crystal  symmetry  system  theory  remark  formation energy with the Fermi level at midgap [eV]
Dy3CuGeS7  Pm  Ge vacancy, in the growth that favours it most  ML-r2SCAN with HSE06 band edges  further charges may be stable  2.57